Surrogate-model predictions

Calculations on an As–Ca defect pair (As_{N}–Ca_{Al}) in w-AlN with ML-predicted HSE06 yield a binding energy E_b for As_{N}^{+1} + Ca_{Al}^{-1} ⇌ (As_{N}–Ca_{Al})^{0} (energy cost of separating the pair) of 0.82 eV.

Calculations on a F–N defect pair (F_{i}–N_{i}) in 4H-SiC [#186] with ML-predicted HSE06 yield a binding energy E_b for F_{i}^{-1} + N_{i}^{0} ⇌ (F_{i}–N_{i})^{-1} (energy cost of separating the pair) of 0.76 eV.